# ML estimates (not first-principles results)

According to ML-r2SCAN, the (Cu_Mo + Mo_Cu) defect complex in MoCu in Pmma (charge: 0) has an antisite pair formation energy (nearby sites) of 1.35 eV.
At the ML-r2SCAN level, the (Ni_Ti + Ti_Ni) defect complex in Ti₃Ni in Pm3̄n (charge: 0) shows an antisite pair formation energy (nearby sites) of 0.84 eV.
At the ML-r2SCAN level, Sc and Pt on each other's sites in Sc3Pt in Pm-3n (charge: 0) shows an antisite pair formation energy (nearby sites) of 2.34 eV.
At the ML-r2SCAN level, the (Si_As + As_Si) defect complex in Sr₂LaMg₁₀Si₉As₅ in P3̄m1 (charge: 0) shows an antisite pair formation energy (nearby sites) of 0.75 eV.
At the ML-r²SCAN+rVV10 level, the (Na_Sr + Sr_Na) defect complex in NaSr₂InI₆ in Aea2 (charge: 0) shows an antisite pair formation energy (nearby sites) of 0.11 eV.
According to ML-r2SCAN, the (Ca_Lu + Lu_Ca) defect complex in CaLuRh₄ in Immm (charge: 0) has an antisite pair formation energy (nearby sites) of 0.10 eV.
At the ML-r2SCAN level, the (La_Ir + Ir_La) defect complex in La₄Si₂Ir₁₅ in I4/mmm (charge: 0) shows an antisite pair formation energy (nearby sites) of 3.64 eV.
At the ML-r2SCAN level, the (Ge_Mg + Mg_Ge) defect complex in Mg₂Mn₅GeB₂ in P4/mbm (charge: 0) shows an antisite pair formation energy (nearby sites) of 1.65 eV.
According to ML-r2SCAN, the (Mn_Ti + Ti_Mn) defect complex in Ti₅Mn₅FeN₃ in Cmc2₁ (charge: 0) has an antisite pair formation energy (nearby sites) of 1.09 eV.
According to ML-r2SCAN, the (Ga_Co + Co_Ga) defect complex in Co₂Ga₅ in P6₃/mmc (charge: 0) has an antisite pair formation energy (nearby sites) of 1.78 eV.
According to ML-r2SCAN, the (Sr_Ir + Ir_Sr) defect complex in SrMg₄Ir in Pmma (charge: 0) has an antisite pair formation energy (nearby sites) of 3.16 eV.
At the ML-r2SCAN level, the (B_In + In_B) defect complex in InB₃As₄ in P4̄3m (charge: 0) shows an antisite pair formation energy (nearby sites) of 0.16 eV.
According to ML-r2SCAN, B and Si on each other's sites in V5Si3B in P63/mcm (charge: 0) has an antisite pair formation energy (nearby sites) of 2.69 eV.
According to ML-r2SCAN, one vanadium and one manganese atom with their lattice sites swapped in Mn₂V in P4/nmm (charge: 0) has an antisite pair formation energy (nearby sites) of 0.05 eV.
According to ML-r2SCAN, Ac and Ge on each other's sites in Ac2GeO5 in P21/c (charge: 0) has an antisite pair formation energy (nearby sites) of 4.24 eV.
According to ML-r2SCAN, Ti and Rh on each other's sites in Rh2TiIn in I4/mmm (charge: 0) has an antisite pair formation energy (nearby sites) of 1.94 eV.
At the ML-r2SCAN level, the (Te_Rh + Rh_Te) defect complex in SrRhTeO₆ in P312 (charge: 0) shows an antisite pair formation energy (nearby sites) of 1.43 eV.
According to ML-r2SCAN, the (Mg_Zn + Zn_Mg) defect complex in MgZn₂N₂ in P3̄m1 (charge: 0) has an antisite pair formation energy (nearby sites) of 0.84 eV.
According to ML-r2SCAN, the (Y_U + U_Y) defect complex in K₂Y₂UTe₆ in C2/m (charge: 0) has an antisite pair formation energy (nearby sites) of 0.35 eV.
According to ML-r2SCAN, the (Zr_C + C_Zr) defect complex in Zr₄WC₅ in C2/m (charge: 0) has an antisite pair formation energy (nearby sites) of 10.08 eV.
According to ML-r²SCAN+rVV10, the (Li_Rh + Rh_Li) defect complex in LiRhF₅ in P1̄ (charge: 0) has an antisite pair formation energy (nearby sites) of 2.85 eV.
According to ML-r²SCAN+rVV10, the (Sb_Al + Al_Sb) defect complex in ordered Al₀.₅In₀.₅Sb in Cmc2₁ (charge: 0) has an antisite pair formation energy (nearby sites) of 2.09 eV.
According to ML-r²SCAN+rVV10, the (S_Zn + Zn_S) defect complex in ordered ZnS₀.₇₅Se₀.₂₅ in P4̄3m (charge: 0) has an antisite pair formation energy (nearby sites) of 6.81 eV.
At the ML-r²SCAN+rVV10 level, the (Sb_Te + Te_Sb) defect complex in antimony(III) telluride in C2/m (charge: 0) shows an antisite pair formation energy (nearby sites) of 0.84 eV.